Approximate values from a learned model for possibly hypothetical materials.

Br3 Ca1 I3 Na2 Sn1 [P21/m] by ML-r2SCAN meta-GGA → ion-clamped dielectric constant 3.73
Nb4 Ni4 Si7 [I4/mmm] by ML-r2SCAN meta-GGA → E_f -0.65 eV per atom
O5 Pt1 Te1 [Amm2], at 300 K by ML-r²SCAN+U → k_L (no isotope scattering) 17.0 W m-1 K-1
Ce(HSiO2)3 [R3m] by ML-r²SCAN+U and HSE06 → static ε_r 6.36
melt-quenched amorphous B0.6Si0.4OxNy (N/(N+O) = 0.11) by ML-r²SCAN with HSE06's shift (remark: a learned potential made the glass; this method failed a lab check) → predicted Tauc-plot optical bandgap 6.10 eV
melt-quenched amorphous As13Ge10S77 by ML-HSE06 hybrid DFT (remark: a learned potential made the glass) → predicted electronic gap not counting tail states 3.03 eV
C6 Ga1 Ni1 Sr3 Ti4 (115) surface [P2/m] by ML-r2SCAN meta-GGA → E_vac − E_F 3.05 eV
Mg2 N3 V1 [Fddd] by ML-r2SCAN meta-GGA → E_f -1.10 eV per atom
Cl6 K1 Sn1 V1 [P312] by ML-r²SCAN+U+rVV10 → E_f -1.51 eV per atom
Ba2 Bi2 O2 Se3 (100) surface [C2/m], from the bulk band edges by ML-HSE06 hybrid DFT → ionization potential 5.10 eV
Sr4PdO6 [R-3c] by ML-HSEsol → predicted bandgap energy 3.37 eV
Fe2Br7 [P21/m] by ML-r²SCAN+rVV10 → electron effective mass m* 15.7 m0
magnesium hydride (100)/HfGeTe4(010) junction by ML-r²SCAN+rVV10 with HSE06 band edges → VBM of MgH2 relative to HfGeTe4 -2.46 eV
C14 La1 S6 Sc4 Ti2 [P-1] by ML-r2SCAN meta-GGA → E_f -0.89 eV per atom
Au6 Ga1 Si1 (100) surface [P-1] by ML-r²SCAN+rVV10 → E_vac − E_F 4.86 eV
P2 S4 Sr1 [P1] by ML-r2SCAN meta-GGA → clamped-ion permittivity ε_∞ computed with the r2SCAN functional 5.39